Predictions of a model fitted to DFT for known or invented materials

When monolayer PdSe2 on Ti3C2Cl2 is calculated with ML-r2SCAN+rVV10 with HSE06 band edges (remark: this method failed a lab check), the electron barrier is 0.9 eV.
When the (110) surface of MnIn16Ga18SiAs36 (Pm) (from the bulk band edges) is calculated with ML-HSE06, the ionization potential is 5.1 eV.
We ran ML-r2SCAN+rVV10 with HSE06 band edges on monoclinic Sr2B2O5(101)/hexagonal BeO(0001)B, coincidence cell 2 and found that its valence offset (film less substrate) is 0.6 eV.
We ran ML-r2SCAN+rVV10 on the PbRb2S3(001) surface (C2/m, No. 12) and found that its ionization potential is 4.7 eV.
We ran ML-r2SCAN with HSE06's shift on amorphous Ge57Si15S28 (remark: a learned potential made the glass; this method failed a lab check) and found that its estimated Tauc gap is 0.8 eV.
When the Na vacancy in GaNaS2 (R-3m, No. 166) is calculated with ML-HSE06 (remark: further charges may be stable), the transition level above valence band (0/-1) is 0.3 eV.
We ran ML-HSE06 on TiLaOSe2 (C2/m, No. 12) and found that its estimated band gap is 1.1 eV.
When the Na0.5Ag0.5Ta0.5Nb0.5O3/LaAlO3 heterojunction, strained to PbZr0.25Ti0.75O3 (001) is calculated with an ML model of a dielectric-dependent hybrid+SOC (remark: this method failed a lab check), the hole barrier from the first layer into the second is 0.5 eV.
When RbGe3As3 (Pmn21, No. 31) is calculated with ML-DD-r2SCANH with spin-orbit coupling, the estimated band gap is 1.5 eV.
We ran ML-r2SCAN, quasi-harmonic to first order on Y4CaSrO8 (P21/c, No. 14) and found that its mean linear thermal expansion at 300 K by r2SCAN is 9 10⁻⁶/K.
When the (001) surface of NbSeF3 (P-1) (from the bulk band edges) is calculated with ML-HSE06, the ionization potential is 7.0 eV.
When HgCaBaTe3 (P-1, No. 2) is calculated with ML-evGW0, the estimated band gap is 2.2 eV.
When the Te vacancy in Cd2MgTe3 (Cmc21, No. 36) (defect formation energy minimized over growth conditions) is calculated with ML-r2SCAN+rVV10 with HSE06 band edges (remark: further charges may be stable), the formation energy with Fermi level in mid gap is 1.9 eV.
We ran ML-r2SCAN+rVV10 with HSE06 band edges on cubic Nb3Al2C(110) deposited on orthorhombic LaYO3(100) (remark: this method failed a lab check) and found that its electron barrier is 2.3 eV.
We ran an ML model of a learned potential on amorphous AsSbSeS (atomic ratio As:Sb:Se:S = 23:13:9:55) and found that its density is 3.5 g/cm³.
When FeTi19N19 (Pmna, No. 53) is calculated with ML-r2SCAN, quasi-harmonic to first order, the mean linear thermal expansion at 300 K by r2SCAN is 7 10⁻⁶/K.
When Zn3CdO4 (Pmn21) is calculated with ML-r2SCAN+U, the shear modulus is 33 GPa.
We ran ML-r2SCAN+rVV10 with HSE06 band edges on C2/m MgV2O6(001) on P-31m CaSb2O6(10-12) and found that its valence offset (film less substrate) is 0.5 eV.
We ran ML-r2SCAN on the Pd5YGe2(103) surface (Immm, No. 71) and found that its surface energy is 1.2 J/m².
We ran ML-r2SCAN+rVV10 with HSE06 band edges on Fm-3m SrS(100) on R-3m RbLaSe2(10-14), fit 2 and found that its valence offset (film less substrate) is -0.4 eV.
We ran ML-r2SCAN on CuAcPO (P4/nmm, No. 129) and found that its energy of formation is -2.0 eV per atom.
When lead metatantalate (Cmc21, No. 36) is calculated with ML-r2SCAN+U, the mean electron mass is 1.4 electron masses.
When the Al_Cr–Cr_Al double antisite in AlCrO3 (Pnma, No. 62) (charge: 0) is calculated with ML-r2SCAN, the energy to exchange two nearby atoms is 1.3 eV.
We ran ML-r2SCAN with HSE06 band edges on the N vacancy in BaB4N5H (P21/c, No. 14) (defect formation energy minimized over growth conditions) (remark: further charges may be stable) and found that its formation energy with Fermi level in mid gap is 2.4 eV.
When Sc6Mg12O23 (P-1, No. 2) is calculated with ML-r2SCAN+U, the hole mass is 6 m_e.
We ran ML-r2SCAN on the LaPb3/Si(110) interface and found that its interface energy is 0.6 J/m².
When In deposited on Al2O3 is calculated with ML-r2SCAN (remark: a learned potential made the glass; this method failed a lab check), the effective work function is 3.9 eV.
When amorphous Ge87Al13 oxynitride with 6% N is calculated with ML-r2SCAN (remark: a learned potential made the glass), the estimated gap with tail states is 3.3 eV.
We ran an ML model of the study of adsorption in HSE06+D4 (starting from r2SCAN's structures) on the Al3Zr10Sb3(0001) surface (P-62m, No. 189) and found that its adsorption energy of H2O by HSE06+D4 is -1.5 eV.
We ran ML-r2SCAN on crystalline Pt3Cu on amorphous ZrO2 (remark: a learned potential made the glass; this method failed a lab check) and found that its effective work function is 5.1 eV.
We ran ML-HSE06+SOC on the In0.3125Al0.6875As0.1875Sb0.8125/AlSb heterojunction, strained to InP (001) (remark: this method failed a lab check) and found that its hole barrier from the first layer into the second is 0.1 eV.
We ran ML-r2SCAN on VLaLi2Te4 (P-42m, No. 111) (temperature: 300) and found that its mean lattice thermal conductivity with one isotope of each element at 300 K by the Boltzmann equation in r2SCAN is 1.6 W/(m K).